Properties predicted by machine learning for possibly hypothetical materials:

ML-r2SCAN+rVV10 with HSE06 band edges gives monolayer GaTe on TiSe2 (remark: this method failed a lab check) a Schottky barrier height for electrons of 1.67 eV.
ML-r2SCAN+rVV10 predicts that Ia-3 In2O3(100) deposited on P2_1/c TaON(100) (remark: this method failed a lab check) has a work per unit area to separate the interface into two free surfaces of 1.68 J/m2.
ML-r2SCAN+rVV10 with HSE06 band edges gives Pnma CaTiO3(100) covered by Fm-3m RbCl(110) a valence band offset (RbCl relative to CaTiO3) of -0.84 eV.
ML-DFT (r2SCAN) gives orthorhombic Mg3Ba3P6N14 (space group Pmc2_1, No. 26) a m_h of 2.25 m0.
ML-DFT (r2SCAN) predicts that the (3 1 1) orthorhombic Ga3Sc2 surface (space group Fdd2, No. 43) has a surface energy σ of 1.32 J/m2.
ML-r2SCAN+U, with HSE06's ε∞ predicts that monoclinic Mn4Co3O14 (space group Cc, No. 9) has a static k value of 13.6.
ML-DFT (r2SCAN) gives a Sc3Tl/amorphous HfO2 stack (remark: a learned potential made the glass) a work of adhesion W_ad for rigid separation of 3.59 J/m2.
ML-DFT (r2SCAN) gives SrVO3 on AlN(10-10) an interface energy per unit area of -0.33 J/m2.
ML-r2SCAN+rVV10 gives orthorhombic P6H6MnO6Se (space group Pnma, No. 62) a modulus of elasticity in shear of 9.0 GPa.
ML-DFT (r2SCAN) predicts that As/Zn site exchange in orthorhombic Ca2AsZn3 (space group Pmm2, No. 25) (charge: 0) has an antisite pair formation energy (nearby sites) of 1.27 eV.
ML-r2SCAN+rVV10 with HSE06 band edges gives Al3Sc(111) on Ca-ended CaZrO3(010) (orthorhombic perovskite structure) a Schottky barrier height for electrons of 1.15 eV.
ML-DFT (r2SCAN) gives tetragonal Bi4Sn2In2Pt4Ni4Y5Lu5Sb4 (space group I-4, No. 82) a B_0 of 91 GPa.
ML-r2SCAN+rVV10 gives monoclinic Ni12As6N (space group C2/m, No. 12) a formation energy from the elements of -0.18 eV atom⁻¹.
ML-hybrid DFT (HSE06) predicts that the (430) surface of ZnZrN2 (space group Pna21) (from the bulk band edges) has an E_vac − E_VBM of 4.93 eV.
ML-r2SCAN+rVV10 predicts that orthorhombic SnAu2SrSe4 (space group I222, No. 23) (remark: without LO-TO splitting) has a maximum zone-center phonon frequency (no LO-TO splitting) of 239 cm⁻¹.
ML-r2SCAN+rVV10 predicts that P-3m1 SiTe2(01-11) deposited on I4_1/amd Mo2N(101) (remark: this method failed a lab check) has a work per unit area to separate the interface into two free surfaces of 3.10 J/m2.
ML-r2SCAN+rVV10 with HSE06 band edges predicts that Fd-3m Si(110) on Fm-3m BaF2(110) has a valence band offset (Si relative to BaF2) of 5.63 eV.
ML-r2SCAN with HSE06 band edges gives a substitutional iron impurity at the zinc site in rhombohedral ZnS (space group R3m, No. 160) (remark: further charges may be stable) an acceptor ionization energy (0/−1) of 3.07 eV.
ML-r2SCAN+rVV10 predicts that a neutral vacancy on the tin sublattice in trigonal Sn2PoS6 (space group P-31m, No. 162) (tin chemical potential at its upper limit) has a ΔE_f of 3.62 eV.
ML-HSE06 + spin-orbit coupling gives the interface of AlGaAs (18.75% Al) with AlGaAs (93.75% Al), strained to GaAs (001) (remark: this method failed a lab check) a conduction band offset (Al0.9375Ga0.0625As relative to Al0.1875Ga0.8125As) of -0.01 eV.
ML-r2SCAN+rVV10 predicts that amorphous Ge55Si14S7Ga24 (remark: a learned potential made the glass) has a material density of 4.87 g cm⁻³.
ML-r2SCAN+rVV10 gives P-3m1 MgCl2(0001) deposited on F-43m CuI(110) (remark: this method failed a lab check) a work per unit area to separate the interface into two free surfaces of 0.13 J/m2.
ML-DFT (r2SCAN) gives RbDyHgTe3 (space group Cmcm) an electron band mass of 0.31 m0.
ML-hybrid DFT (HSE06) predicts that tetragonal CuAgGeS3 (space group P4cc, No. 103) has a formation energy from the elements of -0.32 eV atom⁻¹.